Neural-network predictions for materials that may not exist

Calculations on cubic RbI (100) covered by hexagonal V2GaC (0001) with ML-r2SCAN+rVV10 with HSE06 band edges (remark: this method failed a lab check) yield a ΦBn of 0.62 eV.

Calculations on the K2RbAs6F21 (011) surface [P21/c] with ML-r²SCAN yield an E_surf of 0.13 J m-2.

Calculations on the In2Hf5O3 (0001) surface [P-31m] with ML-r2SCAN+rVV10 yield an electron work function of 4.20 eV.

Calculations on amorphous Si-Ge-S (13 at.% Ge and 10 at.% S, balance Si) with ML-r2SCAN+rVV10 (remark: a learned potential made the glass) yield a Young's modulus of elasticity of 91 GPa.

With ML-r2SCAN+rVV10 with HSE06 band edges, we obtain for trigonal Mg3Sb2 (0001) covered by hexagonal Ti3AlC2 (0001) (remark: this method failed a lab check) a ΦBn of -0.40 eV.

Calculations on Sr4Ga6O13 [I-43m] with ML-GW (G₀W₀@r2SCAN) yield a predicted band gap Eg of 5.28 eV.

Calculations on rhombohedral Bi (0001) on rhombohedral AlF3 (11-20) with ML-r2SCAN+rVV10 (remark: this method failed a lab check) yield a work per unit area to separate the interface into two free surfaces of 0.18 J m-2.

With ML-r2SCAN+rVV10, we obtain for trigonal CaMg2As2 (10-11) on cubic Au (111), coincidence cell 2 (remark: this method failed a lab check) a work per unit area to separate the interface into two free surfaces of 1.31 J m-2.